Sr3Sc3Bi5Se (I4, no. 79); ML-r2SCAN+rVV10; resistivity × MFP, worst axis 131 ×10⁻¹⁶ Ω m²
BaSbInSn (Amm2, no. 38); ML-r²SCAN; resistivity × MFP, worst axis 134 ×10⁻¹⁶ Ω m²